In place of calculations or measurements, all entries below give a machine-learned model's estimate of what the named method would yield. Some random noise has been added.

Estimated HSE06 puts the interstitial trapping energy for a single Cr interstitial bound to a vacancy with four Be on neighbouring lattice sites in Si (remark: all defects neutral) at 2.1 eV.
We report the estimated HSE06 pair binding strength (energy by which the neutral pair lies below its separate neutral constituents) for the 1NN complex of Al at an interstitial site with substitutional Ag on the Si site in silicon as about 2.4 eV.
Within the estimated HSE06 approximation, the incremental binding energy (separate cluster and interstitial minus the combined complex, all neutral) for the defect in germanium made by adding Nb at an interstitial site to a dopant-vacancy complex of composition Bi4V takes the value 0.95 eV.
Within estimated HSE06, the total complex binding energy (summed formation energies of the neutral constituents minus that of the neutral cluster) for a monovacancy with two Sn and two Sb substituted in its first shell in Si (Fd-3m) comes to about 4.5 eV.
Within the estimated HSE06 approximation, the pairing energy (isolated neutral defects minus neutral pair, positive if bound) for Re on the Si sublattice and a single Zn atom replacing Si side by side in SiGe takes the value about 0.2 eV.
In estimated HSE06, the incremental binding energy (separate cluster and interstitial minus the combined complex, all neutral) associated with the complex formed when one Mo atom in an interstitial position joins a vacancy decorated with three Zn on adjacent substitutional sites in Ge (Fd-3m) is about 1.96 eV.
In the estimated HSE06 description of the AsN3V cluster in silicon, the total binding energy (neutral cluster relative to all its separate neutral parts, positive if bound) is 9.7 eV.
For one Fe atom in an interstitial position paired with Cu at an interstitial site at nearest-neighbour distance in germanium (remark: all defects neutral), the estimated HSE06 pair binding energy is 0.92 eV.
If you need the total complex binding energy (summed formation energies of the neutral constituents minus that of the neutral cluster) for a vacancy with two Mg and one Sb on neighbouring lattice sites in Ge (Fd-3m), estimated HSE06 gives 4.6 eV.
Estimated HSE06 | a single Pt interstitial trapped by a dopant-vacancy complex of composition BV in Si (Fd-3m) (remark: all defects neutral) | interstitial-to-cluster binding energy | 5.33 eV
For one Zn atom in place of a host Si atom in the first coordination shell of O at a site normally held by Si in SiGe, the estimated HSE06 defect-pair binding energy (all species neutral, positive for attraction) is 1.45 eV.
For a system consisting of the defect in germanium made by adding the Cl_i defect to the Mg3V cluster, the estimated HSE06 interstitial detachment energy (cost of moving the added interstitial far from the cluster, all species neutral) is 4.3 eV.
For Ge (Fd-3m) containing the Cr interstitial attached to a cluster of three Sb substituted next to a vacancy, estimated HSE06 gives the sequential binding energy (energy with which the preformed neutral cluster holds one further neutral interstitial) as about 1.5 eV.
